README: all listed values are machine-learned estimates of what the stated method would give and should not be cited as calculations or measurements. Some random noise has been added.

The ML-r²SCAN interface segregation energy (lowest-energy interface site minus semiconductor bulk site) for carbon on a host lattice site at the germanium (111) face beneath a layer of C49-TiSi2 (remark: an idealized interface) is about -0.8 eV.
Within the ML-HSE06 approximation, the binding energy (positive if they attract) (between neutral defects) for the (Cu_i + Mo_i) complex in anatase titanium(IV) oxide (I41/amd) takes the value 0.6 eV.
The entry for an interface holding 7.3e14 atoms/cm² of fluorine between molybdenum (110) and tetragonal zirconia-type zirconia (101) (remark: not checked against measurements) records the ML-r²SCAN relaxed interfacial work of separation as 1.5 J m⁻².
The binding energy (positive if they attract) (between neutral defects) obtained with ML-HSE06 for a vacancy–scandium defect pair (V_Ga–Sc_Ga) in gallium antimonide is 0.98 eV.
Note that the ML-r²SCAN+rVV10 relaxed work of separation (cost per unit area of detaching the film, with the impurity on the more favourable face) for a layer of copper (001) on a substrate of cobalt monosilicide (110) with 1/4 ML of chlorine sandwiched between them (remark: this method has passed no lab check, and failed one on pairs that react) is about 1.15 J m⁻².
In this work, the full dissociation energy (cost of separating the cluster into a vacancy and individual dopants, all neutral) for a vacancy decorated with one Sb and one Si on adjacent substitutional sites in diamond-cubic Ge (Fd-3m) at the ML-HSE06 level is 1.6 eV.
The ML-HSE06 pair binding energy (neutral defects, positive if bound) for a vacancy of Sb next to Mn on Ga's site in zinc-blende GaSb (F-43m) is 1.2 eV.
The work of separation that ML-r²SCAN+rVV10 assigns to yttrium fluoride (010) covered first with carbon at a coverage of 1/2 ML and then with copper (111) (remark: this method failed a lab check: a work of adhesion's change between two substrates) is 0.3 J m⁻².
For a system consisting of beryllium substituting for Si at the boundary between SiGe (110) and a film of magnesium (remark: an idealized interface), the ML-r²SCAN interfacial dopant segregation energy is about -0.9 eV.
The ML-HSE06 prediction for the pairwise binding energy of the nearest-neighbour configuration of carbon occupying one Se site and lanthanum at a site normally held by Mo in 1L-MoSe2 (remark: all defects neutral) is 1.14 eV.
For substitutional magnesium where Nb3Ga (relaxed from COD 1522559) meets silicon (111) (remark: an idealized interface), we find the ML-r²SCAN dopant segregation energy (positive if the dopant prefers the semiconductor interior to every interface site) to be about -3.3 eV.
This section concerns a Sc–Ag defect pair (Sc<sub>i</sub>–Ag<sub>i</sub>) in ferroelectric orthorhombic HfO<sub>2</sub>, whose association energy (positive = bound) for neutral pair from neutral constituents in ML-HSE06 is 0.5 eV.
Method: ML-HSE06; property: overall cluster binding energy (all species neutral, positive when more stable than the fully separated parts); structure: a complex of one vacancy and one N and three Al on adjoining lattice sites in diamond cubic Si; value: 5.4 eV.
